Machine-learning estimates, not calculations

monoclinic hafnium oxide (space group P2_1/c), complex of a Lu dopant on a Hf site and the N interstitial (Lu_Hf–N_i) by surrogate hybrid DFT (HSE06) => association energy (energy released on pairing) for Lu_Hf^-1 + N_i^0 ⇌ (Lu_Hf-N_i)^-1 0.23 eV
4H-silicon carbide, complex of a Mg dopant on a Si site and a Sb dopant on a Si site (Mg_Si–Sb_Si) by ML-predicted hybrid DFT (HSE06) => association energy (energy released on pairing) for Mg_Si^-2 + Sb_Si^+1 ⇌ (Mg_Si-Sb_Si)^-1 0.84 eV
ZB gallium arsenide, complex of a Ge dopant on a Ga site and an In dopant on a Ga site (Ge_Ga–In_Ga) by ML-estimated hybrid DFT (HSE06) => association energy (energy released on pairing) for Ge_Ga^+1 + In_Ga^0 ⇌ (Ge_Ga-In_Ga)^+1 0 eV
wurtzite ZnO (space group P63mc), Na on Zn's site next to interstitial vanadium (V, which isn't a vacancy) by ML-hybrid DFT (HSE06) (remark: shallow levels aren't counted) => charge-state transition level (+1/0) referenced to the VBM 2.39 eV
2H-molybdenum disulfide, complex of a P dopant on a Mo site and a W dopant on a Mo site (P_Mo–W_Mo) by estimated hybrid DFT (HSE06) => association energy (energy released on pairing) for P_Mo^-1 + W_Mo^0 ⇌ (P_Mo-W_Mo)^-1 -0.09 eV
zinc-blende gallium antimonide (space group F-43m), complex of Ga on the Sb site and a Mg dopant on a Ga site (Ga_Sb–Mg_Ga) by ML-predicted hybrid DFT (HSE06) => association energy (energy released on pairing) for Ga_Sb^-1 + Mg_Ga^-1 ⇌ (Ga_Sb-Mg_Ga)^-2 -0.09 eV
alpha-quartz silica, complex of a Ga dopant on a Si site and the N interstitial (Ga_Si–N_i) by ML-estimated hybrid DFT (HSE06) => association energy (energy released on pairing) for Fermi energy at the valence band edge 1.71 eV
monoclinic ZrO2 (space group P21/c), Be on Zr's site next to F on O's site by ML-predicted hybrid DFT (HSE06) (remark: shallow levels aren't counted) => charge-state transition level (+2/+1) under the CBM 4.67 eV